Formula	Theory	Remark	Result
Ca0.5Pb0.5Zr0.75Sn0.25O3/BaSnO3 on a (001) GdScO3 substrate	an ML model of a dielectric-dependent hybrid + spin-orbit coupling	this method failed a lab check	E_v(Ca0.5Pb0.5Zr0.75Sn0.25O3) - E_v(BaSnO3) 1.72 eV
LaGaO3/KNb0.75Ta0.25O3 on a (001) LaGaO3 substrate	an ML model of a dielectric-dependent hybrid + spin-orbit coupling	this method failed a lab check	E_v(LaGaO3) - E_v(KTa0.25Nb0.75O3) -0.05 eV
β-In0.5Ga1.5O3/β-Ga2O3 on β-Al1.25Ga0.75O3(−201)	an ML model of a dielectric-dependent hybrid + spin-orbit coupling	this method failed a lab check	E_v(β-In0.5Ga1.5O3) - E_v(β-Ga2O3) 0.37 eV
KSb0.5Ta0.5O3/KNb0.25Ta0.75O3 on a (001) KTa0.75Nb0.25O3 substrate	an ML model of a dielectric-dependent hybrid + spin-orbit coupling	this method failed a lab check	E_v(KTa0.5Sb0.5O3) - E_v(KTa0.75Nb0.25O3) -0.36 eV
PbZr0.25Ge0.75O3/AgNbO3 on LSAT(001)	an ML model of a dielectric-dependent hybrid + spin-orbit coupling	this method failed a lab check	E_v(PbZr0.25Ge0.75O3) - E_v(AgNbO3) -0.21 eV
KNbO3/Ba0.5Sr0.5TiO3 on NdScO3(001)	an ML model of a dielectric-dependent hybrid + spin-orbit coupling	this method failed a lab check	E_v(KNbO3) - E_v(Ba0.5Sr0.5TiO3) -0.14 eV
SrZrO3/Ca0.5Ba0.5TiO3 on a (001) La0.5Bi0.5InO3 substrate	an ML model of a dielectric-dependent hybrid + spin-orbit coupling	this method failed a lab check	E_v(SrZrO3) - E_v(Ba0.5Ca0.5TiO3) -0.83 eV
Sr0.5Ba0.5HfO3/BaTiO3 on a (001) Sr0.5Ca0.5ZrO3 substrate	an ML model of a dielectric-dependent hybrid + spin-orbit coupling	this method failed a lab check	E_v(Ba0.5Sr0.5HfO3) - E_v(BaTiO3) -0.85 eV